{"compound": "Li8ZnSiAu2", "space_group": "P21", "method": "ML-r2SCAN", "estimated band gap [eV]": 0.00}
{"compound": "hexagonal ScPdB", "space_group": "P-62m", "method": "ML-r2SCAN", "estimated band gap [eV]": 0.00}
{"compound": "monoclinic La2TeS2", "space_group": "Cc", "method": "ML-r²SCAN+rVV10", "estimated band gap [eV]": 1.91}
{"compound": "rhombohedral CuCoAl2O4", "space_group": "R-3m", "method": "ML-r2SCAN", "estimated band gap [eV]": 1.28}